ML-estimated shear modulus of Dy2BaAl2O7 (I4/mmm) at 300 K: 101 GPa